Estimated by a model fitted to DFT

crystal	theory	remark	result
Ca (001) in contact with Al2O3 (01−12) (corundum structure)	surrogate r2SCAN+rVV10	this method failed a lab check: a work of adhesion's change between two substrates	work of interfacial separation per unit area 1.2 J m-2
rhombohedral PdCoO2 (0001) covered by tetragonal PaAs2 (001)	surrogate r2SCAN+rVV10	-	interface separation energy 3.9 J m-2